Estimates from a network trained on simulations for materials that may not exist (not first-principles results):

When a monolayer WS₂ channel with a Hf₀.₈Si₀.₂O₂ dielectric is calculated with ML-r2SCAN with hybrid band edges (remark: a learned potential made the glass; this method failed a lab check), the ΔEc (Hf₀.₈Si₀.₂O₂ minus WS₂) is 1.95 eV.
We ran ML-r2SCAN with hybrid band edges on a GaN channel with a Ge₀.₈Be₀.₂O₁.₈ dielectric (remark: a learned potential made the glass; this method failed a lab check) and found that its ΔEc (Ge₀.₈Be₀.₂O₁.₈ minus GaN) is 1.20 eV.
When a Si channel with a Hf₀.₉Mg₀.₁O₁.₉ dielectric is calculated with ML-r2SCAN with hybrid band edges (remark: a learned potential made the glass; this method failed a lab check), the ΔEc (Hf₀.₉Mg₀.₁O₁.₉ minus Si) is 1.58 eV.
We ran ML-r2SCAN with hybrid band edges on a monolayer MoSe₂ channel with a SiO₁.₄₅N₀.₃₆ dielectric (remark: a learned potential made the glass; this method failed a lab check) and found that its ΔEc (Si₁O₁.₄₅N₀.₃₆ minus MoSe₂) is 2.40 eV.
When amorphous Sm0.6La0.4O1.5 on Si is calculated with ML-r2SCAN with hybrid band edges (remark: a learned potential made the glass; this method failed a lab check; 4f levels left out), the ΔEc (Sm₀.₆La₀.₄O₁.₅ minus Si) is 1.62 eV.
When a 4H-SiC channel with a LuTaO₄ dielectric is calculated with ML-r2SCAN with hybrid band edges (remark: a learned potential made the glass; this method failed a lab check), the ΔEc (LuTaO₄ minus 4H-SiC) is 0.37 eV.
We ran ML-r2SCAN with hybrid band edges on a SiGe₃ channel with a Ta₀.₈Hf₀.₂O₂.₄ dielectric (remark: a learned potential made the glass; this method failed a lab check) and found that its ΔEc (Ta₀.₈Hf₀.₂O₂.₄ minus SiGe₃) is 1.36 eV.
When a monolayer MoTe₂ channel with a Hf₂Ta₂O₉ dielectric is calculated with ML-r2SCAN with hybrid band edges (remark: a learned potential made the glass; this method failed a lab check), the ΔEc (Hf₂Ta₂O₉ minus MoTe₂) is 0.99 eV.
When a GaN channel with a Dy₀.₇Zr₀.₃O₁.₆₅ dielectric is calculated with ML-r2SCAN with hybrid band edges (remark: a learned potential made the glass; this method failed a lab check; 4f levels left out), the ΔEc (Dy₀.₇Zr₀.₃O₁.₆₅ minus GaN) is 1.46 eV.
When a monolayer WSe₂ channel with a Hf₀.₉Ti₀.₁O₂ dielectric is calculated with ML-r2SCAN with hybrid band edges (remark: a learned potential made the glass; this method failed a lab check), the ΔEc (Hf₀.₉Ti₀.₁O₂ minus WSe₂) is 1.15 eV.
We ran ML-r2SCAN with hybrid band edges on a GaN channel with a Be₀.₆Zr₀.₄O₁.₀₂N₀.₂₅ dielectric (remark: a learned potential made the glass; this method failed a lab check) and found that its ΔEc (Be₀.₆Zr₀.₄O₁.₀₂N₀.₂₅ minus GaN) is 1.36 eV.
We ran ML-r2SCAN with hybrid band edges on a GaN channel with a Hf₂Sm₂O₇ dielectric (remark: a learned potential made the glass; this method failed a lab check; 4f levels left out) and found that its ΔEc (Hf₂Sm₂O₇ minus GaN) is 1.65 eV.